Properties predicted by machine learning for real and hypothetical materials (not calculations):

At the ML-DFT-r2SCAN level, K₆CaZnS₇ in P6₃mc (T = 300 K) shows an isotopically pure lattice thermal conductivity of 1.01 W/(m K).
At the ML-r²SCAN+D4 level, GaCo₂AgBi₂S₈ in P2₁/m (temperature: 300) shows a mean lattice thermal conductivity with one isotope of each element at 300 K by the Boltzmann equation in r2SCAN of 1.89 W/(m K).
According to ML-DFT-r2SCAN, Al4AsP3 in Amm2 has a mean lattice thermal conductivity with one isotope of each element at 300 K by the Boltzmann equation in r2SCAN of 53 W/(m K).
According to ML-r²SCAN+rVV10, HgBeSe2 in Cm (at 300 K) has an isotopically pure lattice thermal conductivity of 1.43 W/(m K).